FeZn4V3F16 (space group P-1, no. 2) (at 300 kelvin) was studied in ML-r²SCAN+U, where its lattice thermal conductivity without isotope scattering equals 4 W/m-K.